Estimated by a model fitted to DFT

| Formula | Space group | Case | Method | Remark | Result |
|---|---|---|---|---|---|
| polar orthorhombic HfO2 | - | Si at a site normally held by Hf adjacent to Fe at a site normally held by Hf | surrogate HSE06 | shallow levels aren't counted | energy of the +2/+1 transition above the valence band top 0.69 eV |
| wurtzite GaN | P63mc | substitutional Mn on the Ga sublattice paired with an Y_Ga substitution | surrogate HSE06 | shallow levels aren't counted | (+1/0) level measured from the valence band maximum 0.88 eV |
| bixbyite In2O3 | - | N substituting for O adjacent to an extra Co atom between lattice sites | ML-predicted HSE06 | shallow levels aren't counted | E(+6/+4) − E_VBM 0.4 eV |
| diamond cubic Si | Fd-3m | Sc on Si's site next to interstitial N | ML-predicted HSE06 | shallow levels aren't counted | ε(0/-1) − E_V 1.06 eV |
| monoclinic ZrO2 | - | substitutional Nb on the Zr site in the first coordination shell of the Ta_Zr substitutional defect | ML-estimated HSE06 | shallow levels aren't counted | transition level for +1/0 relative to the VBM 4.23 eV |
| hafnon, HfSiO4 | - | Cu on Hf's site next to a vacancy of Si | estimated HSE06 | shallow levels aren't counted | -1/-2 level, VBM-referenced 2.33 eV |
| wurtzite AlN | P63mc | one Cl atom in place of a host N atom directly beside Hf at a site normally held by Al | ML-estimated HSE06 | shallow levels aren't counted | transition level above valence band (+3/+2) 3.34 eV |
| α-quartz SiO2 | - | F on O's site next to interstitial Fe | surrogate HSE06 | shallow levels aren't counted | ε(0/-1) above the valence band maximum 5.73 eV |
| monoclinic Ga2O3 | - | Ti on Ga's site next to interstitial Ga | ML-estimated HSE06 | shallow levels aren't counted | transition level above valence band (+3/+1) 3.63 eV |
| rutile SnO2 | - | complex of zirconium on the tin site and a tin vacancy | estimated HSE06 | shallow levels aren't counted | position of the +1/0 level above the VBM 0.86 eV |
| zinc-blende GaAs | - | Ba on Ga's site next to interstitial Cl | ML-HSE06 | shallow levels aren't counted | +1/0 level relative to the VBM 0.11 eV |
| wurtzite ZnO | - | Al on Zn's site next to C on O's site | ML-estimated HSE06 | shallow levels aren't counted | transition level for +5/+3 relative to the VBM 0.1 eV |